Surrogate-model predictions

surrogate HSE06 gives a substitutional vanadium atom neighboring a substitutional tellurium atom in c-Si a binding energy (positive if they attract) (Te_Si(+1) + vanadium_Si(0) → Te_Si–vanadium_Si(+1)) of 1.53 eV.